Surrogate-model predictions

formula & space group & case & functional & remark & result \\
\hline
C & Fd-3m & P on C's site next to Se on C's site & ML-predicted HSE06 & shallow levels aren't counted & acceptor level (0/-) above E$_{v}$ 4.31 eV \\
Si$_{2}$N$_{2}$O (disilicon dinitride oxide) & Cmc2$_{1}$, #36 & P-Co pair ($\mathrm{P_{Si}}$–$\mathrm{Co_{i}}$) & ML-predicted HSE06 & - & complex binding energy ($\mathrm{P_{Si}}^{+}$ + $\mathrm{Co_{i}}^{2+}$ -> ($\mathrm{P_{Si}}$-$\mathrm{Co_{i}}$)$^{3+}$, energy cost of separating the pair) -1.63 eV \\
diamond cubic silicon & Fd$\bar{3}$m, #227 & Co-H pair ($\mathrm{Co_{i}}$–$\mathrm{H_{i}}$) & ML-HSE06 & - & complex binding energy ($\mathrm{Co_{i}}^{+}$ + $\mathrm{H_{i}}^{+}$ -> ($\mathrm{Co_{i}}$-$\mathrm{H_{i}}$)$^{2+}$, energy cost of separating the pair) -0.2 eV \\
baddeleyite-type hafnia & - & substitutional Ba on the Hf site complexed with vanadium at an interstitial site & estimated HSE06 & shallow levels aren't counted & transition level (3+/+) below E$_{c}$ 4.95 eV \\
zinc-blende ZnSe & F-43m & Sb on Zn's site next to a vacancy of Se & ML-predicted HSE06 & - & complex binding energy ($\mathrm{Sb_{Zn}}^{-}$ + $\mathrm{V_{Se}}^{0}$ -> ($\mathrm{Sb_{Zn}}$-$\mathrm{V_{Se}}$)$^{-}$, energy cost of separating the pair) 1.58 eV \\
hexagonal boron nitride & - & Fe-Zr pair ($\mathrm{Fe_{B}}$–$\mathrm{Zr_{B}}$) & estimated HSE06 & shallow levels aren't counted & acceptor level (0/-) above E$_{v}$ 4.35 eV \\
α-germanium & - & Co-Cu pair ($\mathrm{Co_{Ge}}$–$\mathrm{Cu_{i}}$) & surrogate HSE06 & shallow levels aren't counted & donor level (+/0) above E$_{v}$ 0.12 eV \\
4H-silicon carbide & P6$_{3}$mc, #186 & F-Si pair ($\mathrm{F_{Si}}$–$\mathrm{Si_{C}}$) & estimated HSE06 & shallow levels aren't counted & acceptor level (0/-) below E$_{c}$ 0.99 eV \\
zinc blende gallium(III) arsenide & - & $\mathrm{Be_{i}}$ diffusion, q=0 & estimated r2SCAN & - & migration barrier 0.87 eV \\
alpha-Al2O3 & R-3c & C on Al's site next to Ta on Al's site & estimated HSE06 & - & complex binding energy ($\mathrm{C_{Al}}^{3-}$ + $\mathrm{Ta_{Al}}^{-}$ -> ($\mathrm{C_{Al}}$-$\mathrm{Ta_{Al}}$)$^{4-}$, energy cost of separating the pair) 3.24 eV \\
bulk 2H-molybdenum disulphide & - & $\mathrm{Ta_{i}}$ diffusion, q=+5 & surrogate r2SCAN & - & migration barrier 1.55 eV \\
zinc-blende SiGe & F-43m & Ag on Ge's site next to As on Si's site, an ordered alloy & ML-estimated HSE06 & shallow levels aren't counted & donor level (+/0) above E$_{v}$ 0.06 eV \\
bixbyite yttria & - & $\mathrm{Hf_{i}}$ diffusion, q=+2 & ML-estimated HSE06 & - & migration barrier 2.2 eV \\
fcc aluminum & - & diffusion of Al-site O via Al vacancies & ML-estimated r2SCAN & - & migration barrier 1.26 eV \\
bixbyite indium(III) oxide & Ia$\bar{3}$, #206 & Sn-Cl pair ($\mathrm{Sn_{In}}$–$\mathrm{Cl_{i}}$) & estimated HSE06 & - & complex binding energy ($\mathrm{Sn_{In}}^{+}$ + $\mathrm{Cl_{i}}^{+}$ -> ($\mathrm{Sn_{In}}$-$\mathrm{Cl_{i}}$)$^{2+}$, energy cost of separating the pair) -0.45 eV \\
wurtzite gallium(III) nitride & - & Hf-Mn pair ($\mathrm{Hf_{Ga}}$–$\mathrm{Mn_{Ga}}$) & ML-HSE06 & - & complex binding energy (n-type limit, E$_{F}$ = E$_{c}$, energy cost of separating the pair) 0.62 eV \\
B1 magnesia & - & As-Ti pair ($\mathrm{As_{O}}$–$\mathrm{Ti_{Mg}}$) & ML-predicted HSE06 & shallow levels aren't counted & transition level (5+/4+) above E$_{v}$ 0.42 eV \\
2H-tungsten disulphide & - & B-Hf pair ($\mathrm{B_{W}}$–$\mathrm{Hf_{W}}$) & ML-HSE06 & - & complex binding energy ($\mathrm{B_{W}}^{-}$ + $\mathrm{Hf_{W}}^{-}$ -> ($\mathrm{B_{W}}$-$\mathrm{Hf_{W}}$)$^{2-}$, energy cost of separating the pair) 0.28 eV \\
cuprite copper(I) oxide & - & Zr-C pair ($\mathrm{Zr_{Cu}}$–$\mathrm{C_{i}}$) & ML-estimated HSE06 & - & complex binding energy (neutral defects, energy cost of separating the pair) 1.87 eV \\
rhombohedral perovskite LAO & - & Ba-Ga pair ($\mathrm{Ba_{Al}}$–$\mathrm{Ga_{La}}$) & ML-estimated HSE06 & shallow levels aren't counted & transition level (-/3-) above E$_{v}$ 4.84 eV \\
antiferrodistortive STO & - & Ca-Fe pair ($\mathrm{Ca_{Ti}}$–$\mathrm{Fe_{Sr}}$) & surrogate HSE06 & shallow levels aren't counted & double donor level (2+/+) below E$_{c}$ 3.02 eV \\
zinc-blende GaP & F-43m & vacancy of P next to interstitial Ni & surrogate HSE06 & shallow levels aren't counted & donor level (+/0) below E$_{c}$ 1.26 eV \\
HfZrO$_{4}$ (HZO) & Pc, #7 & P-H pair ($\mathrm{P_{Zr}}$–$\mathrm{H_{i}}$), atomically ordered alloy & estimated HSE06 & shallow levels aren't counted & transition level (2+/0) above E$_{v}$ 3.41 eV \\
ordered zinc blende InGaAs$_{2}$ & - & $\mathrm{Y_{i}}$ diffusion, q=+1 & ML-estimated r2SCAN & - & migration barrier 1.03 eV \\
anatase titania & I4$_{1}$/amd, #141 & Te-K pair ($\mathrm{Te_{O}}$–$\mathrm{K_{i}}$) & ML-HSE06 & shallow levels aren't counted & transition level (7+/5+) above E$_{v}$ 1.34 eV \\
InP & F-43m & Zr migration by the interstitial mechanism, zinc-blende, charge 0 & ML-r2SCAN & - & migration barrier 1.36 eV \\
wurtzite aluminum nitride & - & Ca-Li pair ($\mathrm{Ca_{Al}}$–$\mathrm{Li_{i}}$) & ML-predicted HSE06 & - & complex binding energy ($\mathrm{Ca_{Al}}^{0}$ + $\mathrm{Li_{i}}^{+}$ -> ($\mathrm{Ca_{Al}}$-$\mathrm{Li_{i}}$)$^{+}$, energy cost of separating the pair) 0.46 eV \\
baddeleyite (zirconium dioxide) & - & C-Zn pair ($\mathrm{C_{O}}$–$\mathrm{Zn_{Zr}}$) & ML-predicted HSE06 & - & complex binding energy ($\mathrm{C_{O}}^{2+}$ + $\mathrm{Zn_{Zr}}^{2-}$ -> ($\mathrm{C_{O}}$-$\mathrm{Zn_{Zr}}$)$^{0}$, energy cost of separating the pair) 2.38 eV \\
rock salt tantalum monocarbide & - & diffusion of Ta-site Si via Ta vacancies & ML-estimated r2SCAN & - & migration barrier 4.7 eV \\
alpha-quartz SiO2 & P3221 & vacancy of Si next to interstitial Cu & ML-estimated HSE06 & - & complex binding energy ($\mathrm{V_{Si}}^{2-}$ + $\mathrm{Cu_{i}}^{+}$ -> ($\mathrm{V_{Si}}$-$\mathrm{Cu_{i}}$)$^{-}$, energy cost of separating the pair) 5.23 eV \\
zinc blende aluminum arsenide & - & $\mathrm{Zn_{i}}$ diffusion, q=0 & ML-predicted HSE06 & - & migration barrier 0.79 eV \\
bixbyite scandia & - & $\mathrm{Sn_{i}}$ diffusion, q=0 & estimated r2SCAN & - & migration barrier 1.1 eV \\